Estimates, from a fitted model

# ML-estimated forbidden gap [eV]; ML-estimated volume per atom [Å³ per atom]; ML-estimated bulk modulus [GPa]; ML-estimated temperature of fusion [K]
Cs<sub>2</sub>Zn<sub>0.95</sub>Cd<sub>0.05</sub>Si<sub>2</sub>S<sub>6</sub>: 3.94 28 19 1100
Na<sub>2</sub>GeSe<sub>3</sub>: 2.39 27 23 830
Fe(BrO3)3: 2.47 14.8 33 580
Ga<sub>0.4</sub>In<sub>0.6</sub>P: 1.84 23 76 1300
Ga<sub>0.49</sub>In<sub>1.51</sub>MgSe<sub>4</sub>: 2.13 27 39 1200
Cu<sub>0.27</sub>Mg<sub>0.73</sub>Fe<sub>2</sub>O<sub>4</sub>: 1.96 10.6 170 1700
Cs<sub>3</sub>Nb<sub>2</sub>InO<sub>11</sub> [No. 9]: 3.61 18.9 38 1200
PdCr<sub>2</sub>O<sub>3</sub>F<sub>2</sub>: 1.94 11.0 140 1700
Yb<sub>3</sub>Ta<sub>3</sub>Cd<sub>6</sub>Sb<sub>7</sub>: 0.30 25 57 1200
RbPb<sub>3</sub>I<sub>13</sub>: 1.69 43 11 570
ZnGeGaC<sub>0.02</sub>N<sub>2.98</sub>: 3.07 11.5 180 1700
Y2O2.25S0.75: 4.70 15.8 130 2400
NaLa2PN2O3: 3.84 14.0 100 1700
Ba<sub>3</sub>In<sub>2</sub>P<sub>3.5</sub>As<sub>0.5</sub>O<sub>16</sub>: 4.00 14.0 69 1600
CdO0.6Te0.4: 0.96 21 70 1200
AgCrSe<sub>1.3</sub>S<sub>0.7</sub>: 0.62 19.8 61 1200
Cd<sub>4</sub>Gd<sub>2</sub>I<sub>3</sub>: 1.31 30 35 1200
RbInO<sub>2</sub>: 3.63 15.4 100 1700
Zn<sub>0.3</sub>Mn<sub>0.7</sub>Ga<sub>2</sub>Se<sub>4</sub>: 2.47 25 45 1300
BaSe0.2S0.8: 3.53 33 45 2200
LaAgSe<sub>2</sub> [No. 19]: 1.76 26 55 1500
MnPt<sub>3</sub>O<sub>4</sub> [No. 223]: 0.72 11.8 230 1600
FeOBr (iron(III) oxide bromide): 2.30 18.4 33 1000
Co<sub>2</sub>O<sub>3</sub> (dicobalt trioxide): 1.51 9.0 240 1800
Zn<sub>0.16</sub>Cd<sub>0.84</sub>S: 2.57 24 62 1600
Mg<sub>0.05</sub>Al<sub>1.95</sub>O<sub>3</sub>: 8.48 8.9 230 2100
Cr2VS4: 0.88 16.2 78 1600
Mn0.41Zn0.59GeN2: 2.69 11.9 170 1600
Cu<sub>0.5</sub>Ge<sub>0.3</sub>Pt<sub>0.7</sub>Pb<sub>1.75</sub>S<sub>4</sub>: 1.01 23 45 1100
RuP0.2As0.8S: 1.13 16.0 150 1500
Ba<sub>0.1</sub>Sr<sub>1.9</sub>MgTi<sub>2</sub>O<sub>7</sub>: 3.46 12.1 150 1900
IAsS<sub>0.98</sub>Se<sub>0.02</sub>: 1.99 29 15 540